Properties predicted by machine learning for possibly hypothetical materials

With ML-r²SCAN+rVV10, we obtain for ordered SrTe0.5Se0.5 [#123] an electron effective mass of 0.37 electron masses. Calculations on MnInO(AsO4) [#2] with ML-r²SCAN+U yield a hole mass of 11.5 m_e.